* Rb2CO3 (rubidium carbonate) (P2_1/m), (1 0 -1) surface, from the bulk band edges: ML-DFT-r2SCAN ionization potential 3.88 eV
* amorphous Al54La38Nb8 oxide: ML-r2SCAN+rVV10 (remark: a learned potential made the glass) Young's modulus 98 GPa
* OsReV2 (Fm-3m): ML-DFT-r2SCAN bulk modulus 309 GPa
* AlLi2C (P6_3/mmc), (20-21) surface: ML-RPBE adsorption energy of H by RPBE -0.49 eV
* Pt18Ir2Bi3Y (Cm): ML-DFT-r2SCAN shear modulus 53 GPa
* CeCo4Sn3 (R-3m): ML-DFT-r2SCAN estimated band gap 0.00 eV
* a-Si22C57H21 (at.%, 2.412 g/cc): ML-r2SCAN+rVV10 (remark: a learned potential made the glass) formation energy 0.31 eV/atom
* Nb0.8La0.2O2.3 deposited on GaN: ML-r2SCAN with hybrid band edges (remark: a learned potential made the glass; this method failed a lab check) electron barrier 1.04 eV
* ScPd2LiTe2 (I-42d): ML-r2SCAN and r2SCAN+rVV10 static dielectric constant 19.3
* Pm-3m YPd3(100) on Pnma Mg2SiO4(100): ML-r2SCAN+rVV10 with HSE06 band edges (remark: this method failed a lab check) electron barrier 2.49 eV
* Ta2HfGe2O11 (P2_1), (0 0 1) surface: ML-r2SCAN+rVV10 ionization potential 8.13 eV
* Ce2Ta3Co2B2C4 (Cmcm): ML-DFT-r2SCAN formation energy -0.57 eV per atom
* In0.1875Al0.75Ga0.0625As/ZnSe1−xTex (x = 0.25) heterojunction on GaAs(001): ML-HSE06 + spin-orbit coupling (remark: this method failed a lab check) electron barrier from the first layer into the second -0.11 eV
* TiMgRb3Br9 (P-31m): ML-DFT-r2SCAN (remark: without LO-TO splitting) highest zone-center phonon frequency 300 cm⁻¹
* a-Hf0.74Si0.2Al0.06O1.313N0.438: ML-r2SCAN with HSE06's shift (remark: a learned potential made the glass; this method failed a lab check) estimated Tauc gap 4.07 eV
* C4H6CoO6 (P2_1/c), carbon hopping between interstitial positions, ion charge: 2, path: the easiest: ML-HSE06 on a learned potential's paths migration barrier 0.80 eV
* amorphous 62.4SiO2·30.1TiO2·7.5Ta2O5: ML-DFT-r2SCAN (remark: a learned potential made the glass) static dielectric constant 7.7
* Pd2Mg2Mn3 (Cmmm): ML-DFT-r2SCAN estimated band gap 0.00 eV
* amorphous 67.7SrO·24.7SiO2·7.5Sc2O3: an ML model of a learned potential density 4.00 g/cm³
* AgTa3S6 (P321), (21-31) surface: ML-r2SCAN+rVV10 surface energy 0.77 J/m²
* Al3Sc (111) in contact with orthorhombic perovskite-structured YAlO3 (001): ML-r2SCAN+rVV10 with HSE06 band edges electron barrier 2.96 eV
* W (110)–α-In2Se3 monolayer (tetrahedral In down) interface: ML-r2SCAN+rVV10 with HSE06 band edges (remark: this method failed a lab check) electron barrier 0.49 eV
* Fm-3m BaSe (100)/P2/c ZnWO4 (110) interface: ML-r2SCAN+rVV10 (remark: this method failed a lab check) work of separation 0.63 J/m²
* crystalline ZrPt/HfO2 interface: ML-DFT-r2SCAN (remark: a learned potential made the glass; this method failed a lab check) effective work function 3.71 eV
* La2Y2GeSbRh3 (I4mm): ML-DFT-r2SCAN bulk modulus 86 GPa
* NaO2 (sodium superoxide) (Pbca): ML-r2SCAN and HSE06 static dielectric constant 5.12
* amorphous 30.3B2O3·59.2SiO2·10.6Sc2O3: ML-r2SCAN+rVV10 (remark: a learned potential made the glass) Young's modulus 50.6 GPa
* Td-WTe2–ZrNCl monolayer interface: ML-r2SCAN+rVV10 unrelaxed work of separation 0.22 J/m²
* Ga (gallium) (I4/mmm), single molybdenum impurity atom: ML-DFT-r2SCAN heat of solution from its element 0.43 eV
* AuAsO4 (C2/c), chromium-on-arsenic substitution: ML-DFT-HSE06 (remark: further charges may be stable) transition level above valence band (+1/0) 1.18 eV
* amorphous Y0.7Hf0.3O1.65 on InAs: ML-r2SCAN with hybrid band edges (remark: a learned potential made the glass; this method failed a lab check) electron barrier 3.30 eV
* Fm-3m ZrO2 (110) covered by Pm-3m LaPd3 (100): ML-r2SCAN+rVV10 with HSE06 band edges (remark: this method failed a lab check) electron barrier 1.28 eV